Rough figures, taken from calculations and perturbed at random

α-Al2O3, F on the O sublattice paired with a single F atom replacing O at nearest-neighbour distance; approximate HSE06; binding energy (positive if they attract) (F_O(-1) + F_O(-1) → F_O–F_O(-2)) 0.94 eV
beta-Ga2O3, nearest-neighbour configuration of Si occupying one Ga site and the Zn_Ga substitutional defect; approximate HSE06; binding energy of the pair in charge state +1 0.56 eV